# A fitted model's guesses for known or invented materials (not calculations)

Compound; Space group; Method; D_calc [g/cm3]
Sc3CrGe2; Pnma, #62; ML-r²SCAN; 4.70
RbLa11As4Pd2Se3; Immm, #71; ML-r²SCAN+rVV10; 6.07